Machine-learning estimates, not calculations

4H-silicon carbide, K$_{\mathrm{Si}}$–Si$_{\mathrm{C}}$ by ML-predicted HSE06 => pair binding energy (positive = bound) for K$_{\mathrm{Si}}^{2-}$ + Si$_{\mathrm{C}}^{0}$ -> (K$_{\mathrm{Si}}$-Si$_{\mathrm{C}}$)$^{2-}$ 0.69 eV
alpha-Al2O3 in R-3c, B on Al's site next to P on Al's site by estimated HSE06 => pair binding energy (positive = bound) for Fermi level at the valence band maximum -0.37 eV
monoclinic HfO2 in P21/c, Li on Hf's site next to Te on O's site by ML-HSE06 => pair binding energy (positive = bound) for Li$_{\mathrm{Hf}}^{3-}$ + Te$_{\mathrm{O}}^{2+}$ -> (Li$_{\mathrm{Hf}}$-Te$_{\mathrm{O}}$)$^{-}$ 3.73 eV
alpha-gallium nitride, Ca$_{\mathrm{Ga}}$–Te$_{\mathrm{N}}$ by estimated HSE06 => pair binding energy (positive = bound) for Ca$_{\mathrm{Ga}}^{0}$ + Te$_{\mathrm{N}}^{+}$ -> (Ca$_{\mathrm{Ga}}$-Te$_{\mathrm{N}}$)$^{+}$ 1.03 eV